These calculated values have been blurred a little, so none is exact

- monoclinic ZrO2, complex of lanthanum at a zirconium site and a vacancy on the oxygen site: approximate HSE06 ε(+2/+1) referenced to the valence band edge 0.09 eV
- HfO2 in Pca21, nitrogen replacing an oxygen atom: approximate HSE06 energy of the +2/+1 transition above the valence band top 2.27 eV